According to ML-r2SCAN+rVV10, amorphous Zn46Ge25W19Mg10 oxide (remark: a learned potential made the glass) has an elastic modulus of 70 GPa.
At the ML-r2SCAN+rVV10 level, amorphous Te60Ta40 oxide (remark: a learned potential made the glass) shows an elastic modulus of 62 GPa.
According to ML-r2SCAN+rVV10, amorphous silicon-nitrogen-oxygen (39 at.% Si, 46 at.% N and 15 at.% O, mass density 2.788 g cm⁻³) (remark: a learned potential made the glass) has an elastic modulus of 243 GPa.
According to ML-r2SCAN+rVV10, amorphous Ta97Lu3 oxide (remark: a learned potential made the glass) has an elastic modulus of 92 GPa.
According to ML-r2SCAN+rVV10, amorphous Ge<sub>21.4</sub>Zn<sub>8.7</sub>Si<sub>6.2</sub>O<sub>63.8</sub> (remark: a learned potential made the glass) has an elastic modulus of 58 GPa.
According to ML-r2SCAN+rVV10, amorphous Si<sub>26.1</sub>Mg<sub>7.1</sub>Ge<sub>2.5</sub>O<sub>64.3</sub> (remark: a learned potential made the glass) has an elastic modulus of 71 GPa.
At the ML-r2SCAN level, cobalt-hafnium-tin glass (69 at.% Co, 22 at.% Hf and 9 at.% Sn) (remark: a learned potential made the glass; the modulus is about 15% above a fully relaxed glass's) shows an elastic modulus of 128 GPa.
At the ML-r2SCAN+rVV10 level, amorphous Zr<sub>29.2</sub>Si<sub>6.8</sub>O<sub>48</sub>N<sub>16</sub> (remark: a learned potential made the glass) shows an elastic modulus of 137 GPa.
According to ML-r2SCAN+rVV10, amorphous niobium-silicon-antimony (10 at.% Nb, 28 at.% Si and 62 at.% Sb) (remark: a learned potential made the glass) has an elastic modulus of 45.8 GPa.
According to ML-r2SCAN, amorphous W80Fe20 (remark: a learned potential made the glass; the modulus is about 15% above a fully relaxed glass's) has an elastic modulus of 212 GPa.
According to ML-r2SCAN, aluminum-molybdenum glass (81 at.% Al and 19 at.% Mo) (remark: a learned potential made the glass; the modulus is about 15% above a fully relaxed glass's) has an elastic modulus of 126 GPa.
According to ML-r2SCAN+rVV10, amorphous Pd63Al23Zr14 oxide (remark: a learned potential made the glass) has an elastic modulus of 96 GPa.
According to ML-r2SCAN+rVV10, amorphous cobalt-hydrogen (57 at.% Co and 43 at.% H, mass density 1.991 g cm⁻³) (remark: a learned potential made the glass) has an elastic modulus of 144 GPa.
At the ML-r2SCAN level, cobalt-iron-boron glass (48 at.% Co, 46 at.% Fe and 6 at.% B) (remark: a learned potential made the glass; the modulus is about 15% above a fully relaxed glass's) shows an elastic modulus of 158 GPa.
According to ML-r2SCAN+rVV10, amorphous Ge<sub>11.7</sub>Sn<sub>11</sub>Ga<sub>5.8</sub>Si<sub>5.8</sub>O<sub>65.7</sub> (remark: a learned potential made the glass) has an elastic modulus of 81 GPa.
At the ML-r2SCAN+rVV10 level, amorphous Al<sub>37.2</sub>Sc<sub>2.8</sub>O<sub>60</sub> (remark: a learned potential made the glass) shows an elastic modulus of 158 GPa.